Surrogate-model predictions

Task: estimate the surrogate r2SCAN+rVV10 result for the interface between Bi(0001) and WSi-terminated W5Si3-structured W5Si3(110) (remark: this method has passed no lab check, and failed one on pairs that react).
Answer: work of separation W_sep 2.1 J/m2

Q: What does surrogate r2SCAN+rVV10 give for a Cd(0001)/Nb2AlC(0001) stack?
A: The work of separation W_sep is 3.4 J/m2.

Task: estimate the surrogate r2SCAN+rVV10 result for a K2PtCl4(201)/InPO4(010) stack.
Answer: work of separation W_sep 0.8 J/m2

Q: What does surrogate r2SCAN+rVV10 give for a RhSi(110)/KZnF3(110) stack (remark: this method failed a lab check: work of separation)?
A: The work of separation W_sep is 0.6 J/m2.

Q: What does surrogate r2SCAN+rVV10 give for a Ti3AlC2(0001)/Zn2V2O7(110) stack (remark: this method failed a lab check: work of separation)?
A: The work of separation W_sep is 4.3 J/m2.

Task: estimate the surrogate r2SCAN+rVV10 result for Pm-3m ScPt(110) on P42/mnm MgF2(101) (remark: this method failed a lab check: work of separation).
Answer: work of separation W_sep 1.3 J/m2

Task: estimate the surrogate r2SCAN+rVV10 result for a Ni3Se2(10-11)/Ho(0001) stack.
Answer: work of separation W_sep 3 J/m2

Task: estimate the surrogate r2SCAN+rVV10 result for a TaB(111)/In(101) stack.
Answer: work of separation W_sep 2.3 J/m2

Q: What does surrogate r2SCAN+rVV10 give for a VRh3(100)/rhombohedral Ga2O3(10-11) stack (remark: this method failed a lab check: work of separation)?
A: The work of separation W_sep is 3 J/m2.

Q: What does surrogate r2SCAN+rVV10 give for a Hf2S(10-10)/V2B3(010) stack?
A: The work of separation W_sep is 3.3 J/m2.

Q: What does surrogate r2SCAN+rVV10 give for a hexagonal MoS2(0001)/KLaTe2(11-20) stack?
A: The work of separation W_sep is 0.3 J/m2.

Q: What does surrogate r2SCAN+rVV10 give for a HgF2(111)/RbDyO2(10-11) stack?
A: The work of separation W_sep is 1.4 J/m2.